Machine-learning estimates, not calculations

1. body-centered cubic Nb(110)/cubic ZnAl$_{2}$O$_{4}$(110): surrogate r²SCAN+rVV10 (remark: this method failed a lab check: work of separation) work of separation W$_{sep}$ 2.36 J m⁻²
2. hexagonal HfB$_{2}$(0001)/rhombohedral Ti$_{5}$Al$_{2}$C$_{3}$(0001): surrogate r²SCAN+rVV10 work of separation W$_{sep}$ 8.42 J m⁻²
3. tetragonal Ca$_{4}$Sb$_{2}$O(001)/cubic LiCl(100): surrogate r²SCAN+rVV10 work of separation W$_{sep}$ 0.31 J m⁻²
4. I4/mcm Hf2Si(001) on Pm-3m FeRh(110): surrogate r²SCAN+rVV10 work of separation W$_{sep}$ 3.86 J m⁻²
5. Fm-3m Yb(110) on Pnma IrSi(011): surrogate r²SCAN+rVV10 work of separation W$_{sep}$ 2.89 J m⁻²
6. Fm-3m ZrC(100) on I4/mmm OsAl2(101): surrogate r²SCAN+rVV10 (remark: this method failed a lab check: work of separation) work of separation W$_{sep}$ 2.52 J m⁻²
7. cubic Fe(110)/tetragonal Ta$_{3}$B$_{2}$(100): surrogate r²SCAN+rVV10 work of separation W$_{sep}$ 4.99 J m⁻²
8. P4/mbm Mo3B2(201) on Fm-3m PbSe(110): surrogate r²SCAN+rVV10 (remark: this method failed a lab check: work of separation) work of separation W$_{sep}$ 2.16 J m⁻²
9. cubic Ba$_{2}$MgWO$_{6}$(100)/rhombohedral Al$_{2}$O$_{3}$(0001): surrogate r²SCAN+rVV10 work of separation W$_{sep}$ 2.23 J m⁻²
10. hexagonal AlB$_{2}$(0001)/trigonal Li$_{2}$CeP$_{2}$(0001): surrogate r²SCAN+rVV10 (remark: this method failed a lab check: work of separation) work of separation W$_{sep}$ 0.57 J m⁻²
11. tetragonal TaMoN(001)/orthorhombic YSi(010): surrogate r²SCAN+rVV10 work of separation W$_{sep}$ 1.71 J m⁻²
12. L12 TmIn$_{3}$(100)/orthorhombic Cd$_{2}$GeAs$_{4}$(001): surrogate r²SCAN+rVV10 (remark: this method failed a lab check: work of separation) work of separation W$_{sep}$ 1.28 J m⁻²
13. orthorhombic CaTiO$_{3}$(100)/orthorhombic GdAlO$_{3}$(100): surrogate r²SCAN+rVV10 work of separation W$_{sep}$ 2.96 J m⁻²
14. P21/c LaTaO4(100) on Fm-3m CdF2(110): surrogate r²SCAN+rVV10 work of separation W$_{sep}$ 1.96 J m⁻²
15. Fm-3m Ca(110) on P63/mmc K3Bi(10-10): surrogate r²SCAN+rVV10 (remark: this method failed a lab check: work of separation) work of separation W$_{sep}$ 0.57 J m⁻²
16. tetragonal BaNb$_{4}$O$_{6}$(100)/tetragonal Ba$_{2}$Nb$_{5}$O$_{9}$(001): surrogate r²SCAN+rVV10 work of separation W$_{sep}$ 3.37 J m⁻²